Machine-learning estimates, not calculations

According to ML-estimated r2SCAN+rVV10, Cccm SrGa2Te4(010) on R-3m NaLuS2(0001) has a work of separation per unit area of 0.8 J/m^2.
According to ML-estimated r2SCAN+rVV10, I4/mmm MoSi2(001) on C2/m Sr2Ru3O10(100) has a work of separation per unit area of 2.6 J/m^2.
According to ML-estimated r2SCAN+rVV10, P6/mmm YB2 (11-20) on an I4/mmm Y2BiO2 (001) substrate has a work of separation per unit area of 2.3 J/m^2.
According to ML-estimated r2SCAN+rVV10, Pnma ZrGe (010) on an I-43m Pd16S7 (110) substrate has a work of separation per unit area of 3.3 J/m^2.
At the ML-estimated r2SCAN+rVV10 level, P-3m1 MgO2H2 (0001) on a P-3m1 ZrS2 (0001) substrate shows a work of separation per unit area of 0.3 J/m^2.
According to ML-estimated r2SCAN+rVV10, Fd-3m NdPt2 (110) on a Pnma Ir2Si (010) substrate has a work of separation per unit area of 3.7 J/m^2.
According to ML-estimated r2SCAN+rVV10, C2/c Ta6S (001) on a P-3m1 MgBr2 (0001) substrate (remark: this method failed a lab check: work of separation) has a work of separation per unit area of 0.4 J/m^2.
According to ML-estimated r2SCAN+rVV10, R-3m B13C2 (01-12) on a P63/mmc Hf (10-10) substrate has a work of separation per unit area of 5.7 J/m^2.
At the ML-estimated r2SCAN+rVV10 level, P-31m Ta2N(11-2-1) on Pm-3m NdHg(111) shows a work of separation per unit area of 2.7 J/m^2.
At the ML-estimated r2SCAN+rVV10 level, Fm-3m Co2MnAl (111) on a P63/mmc NiSb (0001) substrate shows a work of separation per unit area of 4.8 J/m^2.
At the ML-estimated r2SCAN+rVV10 level, P212121 As2O5 (100) on a F-43m AlSb (100) substrate shows a work of separation per unit area of 2.8 J/m^2.
According to ML-estimated r2SCAN+rVV10, Fm-3m TaN(100) on P63/mmc MnSb(10-11) has a work of separation per unit area of 1.9 J/m^2.
At the ML-estimated r2SCAN+rVV10 level, Fm-3m LaMg3(110) on P3221 SiO2(10-10) (remark: this method failed a lab check: work of separation) shows a work of separation per unit area of 3.1 J/m^2.
At the ML-estimated r2SCAN+rVV10 level, Fd-3m LaMg2 (111) on a P4/mmm TiAl (001) substrate shows a work of separation per unit area of 2.6 J/m^2.
According to ML-estimated r2SCAN+rVV10, R3m NiS (11-20) on a Fd-3m HfMo2 (100) substrate has a work of separation per unit area of 4.2 J/m^2.
At the ML-estimated r2SCAN+rVV10 level, Fm-3m Rh (100) on a Cmme Pb2OClF (010) substrate (remark: this method failed a lab check: work of separation) shows a work of separation per unit area of 1 J/m^2.
According to ML-estimated r2SCAN+rVV10, I-4 Ti3Ge (101) on a P21/c Mg3P2O8 (011) substrate (remark: this method failed a lab check: work of separation) has a work of separation per unit area of 1 J/m^2.
According to ML-estimated r2SCAN+rVV10, P4/mbm Mo3B2 (110) on a Fm-3m Ir (111) substrate has a work of separation per unit area of 5.8 J/m^2.
At the ML-estimated r2SCAN+rVV10 level, Pnma TiSi (210) on a Pnma Sr2Ge (100) substrate (remark: this method failed a lab check: work of separation) shows a work of separation per unit area of 1.1 J/m^2.
According to ML-estimated r2SCAN+rVV10, P-3m1 CaCd2Sb2(0001) on P63/mmc Na3Sb(0001) has a work of separation per unit area of 0.8 J/m^2.
At the ML-estimated r2SCAN+rVV10 level, P63/mmc AuSn (10-10) on a Pm-3m TiRu (111) substrate shows a work of separation per unit area of 3.5 J/m^2.
At the ML-estimated r2SCAN+rVV10 level, Im-3m Ta (110) on an Imma BaAg2 (121) substrate shows a work of separation per unit area of 2 J/m^2.
According to ML-estimated r2SCAN+rVV10, I-42d MgGeP2 (110) on an I-42d AgGaSe2 (110) substrate has a work of separation per unit area of 1.3 J/m^2.
At the ML-estimated r2SCAN+rVV10 level, CuPd (110) on Si-terminated RuSi (111) (remark: this method has passed no lab check, and failed one on pairs that react) shows an interface separation energy of 3.7 J/m^2.